Estimates, from a fitted model

# ML-estimated transverse sound velocity [km s⁻¹]; ML-estimated bulk modulus [GPa]; ML-estimated enthalpy of formation [eV per atom]
K2H10P3F17, 1.6 12.2 -2.03
Ba2Ga2MoO16Te4, 2.3 50.1 -1.90
LuPt0.85Ir0.15Sb (F-43m, #216), 2.2 130 -1.18
In9Co2, 1.9 65 -0.06
HfMnMo, 2.5 180 -0.17
Ni0.95Si0.05, 3.1 197 -0.08
Li0.1Na0.9Cl (Fm-3m, #225), 2.6 25.6 -2.13
CdLiSb, 2.1 41.4 -0.44
Li2Pd3O4, 2.5 123 -1.14
Ge2MgSc2, 3.6 83 -0.79
Ca0.34Sr0.66Co1.92As2, 2.5 63 -0.63
Ti4.896Si2.984Ba0.09Al0.03 (P63/mcm), 4.5 134 -0.76
B2Ca3Sb4, 2.4 42.0 -0.52
AuInS2, 1.6 58 -0.44
Ho0.95Ca0.05 (P63/mmc, #194), 1.8 39.7 -0.05
BrErO, 2.0 44.9 -3.28
MgPd2Tl2, 1.6 84 -0.39
BaCa2Cu2Na2Sb4, 2.3 38.4 -0.74
NW2, 2.9 382 -0.18
Al2Mg3Ge3O12, 4.3 161 -2.75
Ca2ZnP2, 3.5 59 -1.08
CrSn0.64Ge0.36Te3, 1.7 35.3 -0.31
La1.12Co0.2842Ni0.6958Sb0.9, 2.1 75 -0.85
B6NbP2Si, 5.9 179 -0.41